Values estimated by a neural network for known or invented materials:

The (001) surface of SrHg4In8 (space group I4/mmm) was studied in ML-r²SCAN, where its surface energy equals 0.36 J m-2.

Within ML-r²SCAN+rVV10, BiGaTe (10-12) (space group P-3m1) is found to have a surface energy of 0.46 J m-2.